| formula | symmetry | system | method | result |
|---|---|---|---|---|
| Co3Al4 | C2/m | (310) facet | an ML model of the study of adsorption in HSE06+D4 (starting from r2SCAN's structures) | adsorption energy of Cl by HSE06+D4 -1.74 eV |
| BaNi2Ga2 | P2_1/c | (110) facet | ML-RPBE | adsorption energy of C by RPBE 2.63 eV |
| ZnPr15O24 | P2/c | (110) facet | ML-RPBE | adsorption energy of H2O by RPBE -0.97 eV |
| Rh7H3 | P2_1/m | (10-2) facet | ML-RPBE | adsorption energy of O by RPBE 0.41 eV |